Calculated results with some random noise added

HfO2 (Pca2_1), defect pair of magnesium substituting for hafnium and carbon substituting for oxygen by approximate HSE06 => pair binding energy for C(O)′′ + Mg(Hf)′′ → (C(O)–Mg(Hf))′′′′ (energy released on pairing) -1.31 eV